ML estimates for known or invented materials.

ML-DFT-HSE06 gives C10H12O14Y2 in P-1 an index of refraction (n) of 1.59.
ML-DFT-r2SCAN predicts that Cu9Zn2Ti in P4/mmm has an imaginary relative permittivity (2nk) at 633 nm of 22.
ML-DD-r2SCANH with spin-orbit coupling predicts that Ag2BeGeSe4 in I-4 has an E_g^dir − E_g (DD-r2SCANH) of 0.00 eV.
ML-DFT-r2SCAN gives Ta2Mg5Ag in Pbam a reflectivity at 633 nm of 57 %.